Surrogate-model predictions

The H–Ni complex (H_{i}–Ni_{i}) in wurtzite GaN in P6_3mc, no. 186 was studied in ML-predicted HSE06 hybrid DFT, where its pair binding energy (positive means attraction) for H_{i}⁻¹ + Ni_{i}⁰ ⇌ (H_{i}-Ni_{i})⁻¹ equals 0.56 eV.

Within estimated HSE06 hybrid DFT, the Fe–vacancy complex (Fe_{Hf}–V_{O}) in monoclinic HfO2 in P2_1/c, no. 14 is found to have a pair binding energy (positive means attraction) for Fe_{Hf}⁻² + V_{O}⁺² ⇌ (Fe_{Hf}-V_{O})⁰ of 1.95 eV.

Within ML-estimated HSE06 hybrid DFT, a pair made of a Li dopant on an In site and interstitial vanadium in zinc-blende InP is found to have a pair binding energy (positive means attraction) for Li_{In}⁻² + vanadium_{i}⁺² ⇌ (Li_{In}-vanadium_{i})⁰ of 1.92 eV.

The Nb–Cr complex (Nb_{Zr}–Cr_{i}) in monoclinic ZrO2 in P2_1/c, no. 14 was studied in estimated HSE06 hybrid DFT, where its pair binding energy (positive means attraction) for Nb_{Zr}⁰ + Cr_{i}⁺¹ ⇌ (Nb_{Zr}-Cr_{i})⁺¹ equals 0.43 eV.

Within ML-HSE06 hybrid DFT, the H–Mn complex (H_{i}–Mn_{i}) in diamond (C) is found to have a pair binding energy (positive means attraction) for EF at the CBM of 1.95 eV.

Within surrogate HSE06 hybrid DFT, the C–Na complex (C_{As}–Na_{Ga}) in zinc-blende GaAs in F-43m, no. 216 is found to have a pair binding energy (positive means attraction) for EF at midgap of -0.31 eV.

The K–N complex (K_{i}–N_{i}) in diamond-cubic Ge was studied in ML-predicted HSE06 hybrid DFT, where its pair binding energy (positive means attraction) for K_{i}⁺¹ + N_{i}⁺¹ ⇌ (K_{i}-N_{i})⁺² equals 0.31 eV.

The Cl–Ni complex (Cl_{i}–Ni_{i}) in theta-Al2O3 in C2/m, no. 12 was studied in ML-estimated HSE06 hybrid DFT, where its pair binding energy (positive means attraction) for Cl_{i}⁰ + Ni_{i}⁰ ⇌ (Cl_{i}-Ni_{i})⁰ equals 0.92 eV.

Within ML-predicted HSE06 hybrid DFT, the Ga–Si complex (Ga_{Ti}–Si_{Ti}) in rutile (TiO2) is found to have a pair binding energy (positive means attraction) for Ga_{Ti}⁰ + Si_{Ti}⁺¹ ⇌ (Ga_{Ti}-Si_{Ti})⁺¹ of 0.35 eV.

Within estimated HSE06 hybrid DFT, the La–O complex (La_{Zr}–O_{i}) in HfZrO4 in Pc, no. 7 (an ordered alloy) is found to have a pair binding energy (positive means attraction) for EF at midgap of 0.35 eV.

The Mg–Re complex (Mg_{Ga}–Re_{Ga}) in β-Ga2O3 was studied in estimated HSE06 hybrid DFT, where its pair binding energy (positive means attraction) for Mg_{Ga}⁻¹ + Re_{Ga}⁺³ ⇌ (Mg_{Ga}-Re_{Ga})⁺² equals 1.19 eV.

Within estimated HSE06 hybrid DFT, C on O's site next to Ca on Mg's site in MgO in Fm-3m is found to have a pair binding energy (positive means attraction) for C_{O}⁻¹ + Ca_{Mg}⁰ ⇌ (C_{O}-Ca_{Mg})⁻¹ of 0.14 eV.

Within ML-predicted HSE06 hybrid DFT, the Ta–vacancy complex (Ta_{In}–V_{In}) in CuAu-I ordered InGaAs2 in P-4m2, no. 115 (an ordered alloy) is found to have a pair binding energy (positive means attraction) for neutral pair from neutral constituents of 1.61 eV.

Ag on Si's site next to Al on Si's site in diamond cubic Si in Fd-3m was studied in ML-predicted HSE06 hybrid DFT, where its pair binding energy (positive means attraction) for Ag_{Si}⁺¹ + Al_{Si}⁻¹ + h⁺ ⇌ (Ag_{Si}-Al_{Si})⁺¹ equals 1.32 eV.

Within estimated HSE06 hybrid DFT, the Ga–S complex (Ga_{B}–S_{N}) in c-BN is found to have a pair binding energy (positive means attraction) for EF at the CBM of 1.3 eV.

Within ML-predicted HSE06 hybrid DFT, the N–Na complex (N_{As}–Na_{i}) in zinc-blende AlAs in F-43m, no. 216 is found to have a pair binding energy (positive means attraction) for EF at the VBM of -0.07 eV.